Surrogate-model predictions

{"formula": "baddeleyite-type HfO2", "case": "niobium on the hafnium site next to potassium on the hafnium site", "xc": "ML-estimated HSE06", "pair binding energy (isolated defects minus complex) for Fermi level at the host's own trapped hole's level [eV]": 0.07}